ScMg2Ru (P4mm)
functional: ML-r²SCAN
ρ × λ (best axis): 14.5 ×10⁻¹⁶ Ω m²

Au5HfSc2 (I4/mmm, No. 139)
functional: ML-r²SCAN
ρ × λ (best axis): 14.7 ×10⁻¹⁶ Ω m²